These calculated values have been blurred a little, so none is exact

approximate HSE06 hybrid DFT gives a defect pair of a Mo atom occupying an In lattice site and an Al atom occupying an In lattice site (Mo_In–Al_In) in bixbyite indium oxide a binding energy Eb (energy cost of separating the pair) for neutral pair from neutral constituents of 0.28 eV.
approximate HSE06 hybrid DFT gives a defect pair of a Si atom occupying a La lattice site and a Si atom occupying a La lattice site (Si_La–Si_La) in hexagonal lanthanum oxide (space group P-3m1, no. 164) a binding energy Eb (energy cost of separating the pair) for neutral pair from neutral constituents of 0.56 eV.
approximate HSE06 hybrid DFT predicts that a defect pair of a Ti vacancy defect and a Nb atom occupying a Ti lattice site (Vac_Ti–Nb_Ti) in antiferrodistortive strontium titanate (remark: sensitive to the host's soft mode; the perfect host can distort, which the reference lacks; Nb_Ti–v_Ti can rearrange into a lower defect; v_Ti can rearrange into a lower defect) has a binding energy Eb (energy cost of separating the pair) for EF at the CBM of 0 eV.
approximate HSE06 hybrid DFT gives Be on Ga's site next to N on O's site in beta-Ga2O3 (space group C2/m) (remark: the host may rearrange around Be_Ga–N_O(+3)) a binding energy Eb (energy cost of separating the pair) for (Be_Ga-N_O)^{•••} from Be_Ga^{×} + N_O^{•••} of 2.03 eV.